Surrogate-model predictions

ML-predicted r²SCAN+rVV10 run on cubic Pd13Te3(111) covered by tetragonal MoSi2(110) finished: W_sep = 3.53 J m-2
ML-predicted r²SCAN+rVV10 run on orthorhombic ScGe2(010) covered by orthorhombic PtSi(100) finished: W_sep = 2.91 J m-2
ML-predicted r²SCAN+rVV10 run on monoclinic Bi2In4S9(100) covered by cubic Rh(110) (remark: this method failed a lab check: work of separation) finished: W_sep = 1.7 J m-2
ML-predicted r²SCAN+rVV10 run on rhombohedral La4Ti3O12(0001) covered by hexagonal WSe2(0001) finished: W_sep = 0.49 J m-2
ML-predicted r²SCAN+rVV10 run on Pnnm CaBr2(110) on Pnma SrCO3(001) finished: W_sep = 0.26 J m-2
ML-predicted r²SCAN+rVV10 run on cubic Nb3Au(111) covered by hexagonal Ru7B3(0001) finished: W_sep = 5.93 J m-2
ML-predicted r²SCAN+rVV10 run on Al3Sc(111) on MgTiO3(0001) (ilmenite structure) (remark: this method failed a lab check: a work of adhesion's change between two substrates) finished: W_sep = 0.97 J m-2
ML-predicted r²SCAN+rVV10 run on hexagonal Nb2AlC(0001) covered by rhombohedral LaCuO3(01-12) finished: W_sep = 6.97 J m-2
ML-predicted r²SCAN+rVV10 run on cubic Si(100) covered by cubic Al(111) (remark: this method failed a lab check: work of separation) finished: W_sep = 1.76 J m-2
ML-predicted r²SCAN+rVV10 run on P6/mmm YSi2(10-11) on P63/mmc Ti2AlC(0001) finished: W_sep = 3.55 J m-2
ML-predicted r²SCAN+rVV10 run on Fm-3m Fe3Al(100) on Pnma SrNbO3(010) finished: W_sep = 3.67 J m-2
ML-predicted r²SCAN+rVV10 run on C2/m Al2O3(100) on I-42d ZnSnP2(100) finished: W_sep = 0.23 J m-2
ML-predicted r²SCAN+rVV10 run on Fm-3m TiN(100) on I-43m Ca4Al6O13(100) (remark: this method failed a lab check: work of separation) finished: W_sep = 0.85 J m-2
ML-predicted r²SCAN+rVV10 run on Ni(001)/quartz-type GeO2(0001) (remark: this method failed a lab check: a work of adhesion's change between two substrates) finished: W_sep = 0.63 J m-2
ML-predicted r²SCAN+rVV10 run on cubic CdS(110) covered by tetragonal Nb5Si3(110) (remark: this method failed a lab check: work of separation) finished: W_sep = 2.33 J m-2
ML-predicted r²SCAN+rVV10 run on Au(111)/TiB(101) (remark: this method has passed no lab check, and failed one on pairs that react) finished: W_sep = 2.88 J m-2
ML-predicted r²SCAN+rVV10 run on rhombohedral B(11-20) covered by hexagonal PtSb(10-10) (remark: this method failed a lab check: work of separation) finished: W_sep = 2.06 J m-2
ML-predicted r²SCAN+rVV10 run on monoclinic Y2MoO6(100) covered by tetragonal Cu2ZnSnS4(100) finished: W_sep = 1.45 J m-2
ML-predicted r²SCAN+rVV10 run on TaN(11-20) [P-62m] covered by rhombohedral NiS(11-20) finished: W_sep = 0.83 J m-2
ML-predicted r²SCAN+rVV10 run on rhombohedral RbPrSe2(0001) covered by orthorhombic ZrGe2(010) (remark: this method failed a lab check: work of separation) finished: W_sep = 0.44 J m-2
ML-predicted r²SCAN+rVV10 run on Be(0001)/brookite-type TiO2(001) (remark: this method failed a lab check: a work of adhesion's change between two substrates) finished: W_sep = 1.43 J m-2
ML-predicted r²SCAN+rVV10 run on rhombohedral KYS2(10-11) covered by cubic TiIr3(100) (remark: this method failed a lab check: work of separation) finished: W_sep = 1.6 J m-2
ML-predicted r²SCAN+rVV10 run on hexagonal Ru(0001) covered by cubic Fe4N(111) finished: W_sep = 5.45 J m-2
ML-predicted r²SCAN+rVV10 run on orthorhombic FeAl6(001) covered by hexagonal Cr2AlC(0001) finished: W_sep = 4.58 J m-2